# Predictions of a model fitted to DFT (not simulated directly)

compound  space group  functional  remark  result
cubic CaSnO$_3$ (calcium tin oxide)  Pm-3m  ML-r2SCAN and HSE06  -  static relative permittivity 42.2
a-Ag$_{0.37}$S$_{0.31}$Se$_{0.18}$As$_{0.14}$  -  ML-r2SCAN+rVV10  a learned potential made the glass  elastic modulus 31.9 GPa
orthorhombic RuInGe(001) surface  Pnma  ML-r²SCAN  -  electron work function 4.25 eV
trigonal Li$_2$LaY$_2$Ge$_2$Pt$_{12}$(0001) surface  P3m1  ML-r²SCAN  -  γ$_{surf}$ 1.18 J/m²